Approximate values: calculated results with some random noise added.

For a defect pair of a niobium atom occupying a titanium lattice site and a sodium atom occupying a strontium lattice site in tetragonal strontium titanium oxide (I4/mcm) (remark: sensitive to the host's soft mode; the perfect host can distort, which the reference lacks), approximate HSE06 gives the binding energy Eb (neutral defects, positive if bound) as about 3.33 eV.
If approximate r²SCAN+rVV10 with HSE06 band edges is used for 1L-In2Se3-oct/1L-phosphorene (remark: unreliable, as it has next to no gap), the resulting conduction band lineup (top layer measured from the bottom layer) is -1.31 eV.
For diffusion of interstitial palladium in rhombohedral lithium metatantalate (R3c, q=0) (remark: In r2SCAN a form with the displaced host atom further from the guest, or the host further rearranged, lies up to 0.4 eV below the lowest compact form), the (0 0 1) in-plane migration barrier at the approximate HSE06 level of theory is about 0.87 eV.
Result for Ge on Si's site next to Sb on Si's site in diamond cubic Si (Fd-3m), approximate HSE06 level, binding energy Eb (neutral defects, positive if bound): -0.28 eV.
Approximate r²SCAN+rVV10 with HSE06 band edges valence band lineup (film measured from the substrate) for orthorhombic Pb3O4(100) covered by Ruddlesden-Popper Ba2ZrS4(001): 0.01 eV.
Based on approximate HSE06, the migration barrier in all three dimensions for vacancy-assisted diffusion of substitutional sulfur on nitrogen sites in hexagonal boron nitride (P6_3/mmc, q=+2) (remark: The guest and the vacancy have formal charges of one sign, so they may repel, and be kept together only by the definition; At the highest saddle the closed shell isn't the lowest electronic state) is estimated at 5.36 eV.
If you need the binding energy Eb (neutral defects, positive if bound) for a defect pair of a hafnium atom occupying a gallium lattice site and an aluminum atom occupying a gallium lattice site in β-gallia, approximate HSE06 gives -0.32 eV.
At the approximate r²SCAN with HSE06 band edges level, the p-type Schottky barrier height for Cd2SeTe(110) covered by Au (remark: this method failed a lab check: a barrier's change between two contacts on one III–V crystal; this method failed a lab check: a barrier's change between two nitrides or other such compounds on Si or Ge) is 1.22 eV.
For the acceptor ionization energy (0/-) for a defect pair of a vacant sulfur site and an oxygen atom occupying a sulfur lattice site in 2H-tungsten(IV) sulfide (P6_3/mmc), the approximate r2SCAN value is about 0.41 eV.
